Estimated by a model fitted to DFT

ML-HSE06 gives a complex of carbon replacing indium and vanadium at an interstitial site in zinc-blende indium(III) phosphide (remark: shallow levels aren't counted) a transition level above valence band (+2/+1) of 0.87 eV.
ML-estimated HSE06 predicts that a complex of a Hf atom occupying a Si site and an extra, interstitial Cu atom in silicon has a fixed-charge binding energy for Hf_Si(0) + Cu_i(+1) → Hf_Si–Cu_i(+1) of 0.25 eV.
estimated HSE06 gives one S atom in place of a host N atom as a nearest neighbour of Fe on the Al sublattice in wurtzite AlN a stabilization energy of the pair in Fe_Al(-1) + S_N(+1) → Fe_Al–S_N(0) of 1.2 eV.
surrogate r2SCAN predicts that Ta interstitial carrying total charge +5 in SiC (3C) has a migration energy of 3.07 eV.